Rough figures, taken from calculations and perturbed at random.

For Pnma YScO3(100) on P63/mmc LiO(11-20), the VBM of YScO<sub>3</sub> relative to LiO expected from approximate r2SCAN+rVV10 with HSE06 band edges is about -0.16 eV.
Note that the approximate r2SCAN+rVV10 with HSE06 band edges VBM of CeO<sub>2</sub> relative to Si<sub>3</sub>Ge for the cubic CeO<sub>2</sub>(110)/tetragonal Si<sub>3</sub>Ge(112) [diamond structure (110)] heterojunction is -2.07 eV.
Turning to P21/c SrBiO3(10-1) on P21/c As2Se3(010), the approximate r2SCAN+rVV10 with HSE06 band edges VBM of SrBiO<sub>3</sub> relative to As<sub>2</sub>Se<sub>3</sub> amounts to 0.23 eV.
[approximate r2SCAN+rVV10 with HSE06 band edges] The VBM of PdF<sub>4</sub> relative to V<sub>2</sub>O<sub>5</sub> for the orthorhombic PdF<sub>4</sub>(110)/monoclinic V<sub>2</sub>O<sub>5</sub>(001) heterojunction is -1.22 eV.
Question: For the anti-PbCl2-type Cs<sub>2</sub>S(001)/tetragonal Si<sub>3</sub>Ge(210) [diamond structure (310)] heterojunction, what is the VBM of Cs<sub>2</sub>S relative to Si<sub>3</sub>Ge in approximate r2SCAN+rVV10 with HSE06 band edges? Answer: about -1.19 eV.
Within the approximate r2SCAN+rVV10 with HSE06 band edges approximation, the VBM of AlP relative to GaP for the cubic AlP(110)/cubic GaP(110) heterojunction takes the value -0.64 eV.
Q: What is the approximate r2SCAN+rVV10 with HSE06 band edges VBM of CuScS<sub>2</sub> relative to Cu<sub>2</sub>MgSiS<sub>4</sub> for the trigonal CuScS<sub>2</sub>(11-20)/wurtz-stannite Cu<sub>2</sub>MgSiS<sub>4</sub>(110) heterojunction? A: 0.0 eV.
The approximate r2SCAN+rVV10 with HSE06 band edges VBM of Nb<sub>2</sub>Se<sub>9</sub> relative to MgGeAs<sub>2</sub> for the triclinic Nb<sub>2</sub>Se<sub>9</sub>(001)/chalcopyrite MgGeAs<sub>2</sub>(001) heterojunction is about 0.05 eV.
Within the approximate r2SCAN+rVV10 with HSE06 band edges approximation, the VBM of AlGaN<sub>2</sub> relative to HfSe<sub>3</sub> for the orthorhombic AlGaN<sub>2</sub>(100) [wurtzite (11-20)]/monoclinic HfSe<sub>3</sub>(001) heterojunction takes the value about -0.91 eV.
The VBM of BaTe<sub>3</sub> relative to BN obtained with approximate r2SCAN+rVV10 with HSE06 band edges for the tetragonal BaTe<sub>3</sub>(001)/c-BN(100) heterojunction is about 3.64 eV.
Note on the monoclinic InGa<sub>3</sub>N<sub>4</sub>(010) [wurtzite (11-20)]/tetragonal Ga<sub>2</sub>AsP(001) [zincblende (100)] heterojunction: VBM of InGa<sub>3</sub>N<sub>4</sub> relative to Ga<sub>2</sub>AsP with approximate r2SCAN+rVV10 with HSE06 band edges is -0.8 eV.
For the VBM of LiNbO<sub>2</sub> relative to La<sub>4</sub>Ti<sub>3</sub>O<sub>12</sub> of the layered LiNbO<sub>2</sub>(0001)/rhombohedral La<sub>4</sub>Ti<sub>3</sub>O<sub>12</sub>(0001) heterojunction, approximate r2SCAN+rVV10 with HSE06 band edges yields about 3.65 eV.
Approximate r2SCAN+rVV10 with HSE06 band edges | F-43m GaSb(100) on I-4 ZnAl2Te4(100) | VBM of GaSb relative to ZnAl<sub>2</sub>Te<sub>4</sub> | 0.72 eV
